a Mo3Ge contact on AlGaN2 (10-10) was studied in ML-r2SCAN with HSE06 band edges (remark: this method failed a lab check), where its n-type SBH equals 1.79 eV.
a Mo2C contact on CdTe (001) was studied in ML-r2SCAN, where its interfacial energy equals 1.67 J m⁻².
the Yb2AsB3(3-2-12) surface (R-3) was studied in ML-r2SCAN, where its γ_surf equals 1.25 J m⁻².
amorphous Ge44Si14Se42 was studied in ML-r2SCAN+rVV10 (remark: a learned potential made the glass), where its density ρ equals 4.42 g/cm^3.
Within ML-r2SCAN+rVV10, amorphous Ag9In78S13 (remark: a learned potential made the glass) is found to have a density ρ of 6.39 g/cm^3.
non-crystalline Ge33Se49Te18 was studied in ML-r2SCAN with HSE06's shift (remark: a learned potential made the glass; this method failed a lab check), where its estimated Tauc band gap equals 1.08 eV.
Within ML-PBEsol+U, ZrZn2CuAg2F12 (P2_1/c) is found to have an optical dielectric constant of 2.71.
V2Ni9Pd (P4/mmm) was studied in ML-r2SCAN, where its rigidity modulus equals 100 GPa.
a Ti2Cu3 contact on AlN (000-1) was studied in ML-r2SCAN, where its interfacial energy equals 1.84 J m⁻².
Within ML-r2SCAN, CuSnAsS (R3m) (remark: without LO-TO splitting) is found to have a top zone-centre optical mode of 310 cm-1.
amorphous As12Te54Se34 was studied in an ML model of a learned potential, where its density ρ equals 5.18 g/cm^3.
The (111) surface of SiCF8 (P-43m) was studied in ML-r2SCAN+rVV10, where its γ_surf equals 0.09 J m⁻².